Estimates for ideal, clean interfaces

We ran ML-estimated r2SCAN+rVV10 on the LiI (111)/In2Ge2O7 (010) interface and found that its work per unit area to separate the interface into two free surfaces is 1.23 J/m2.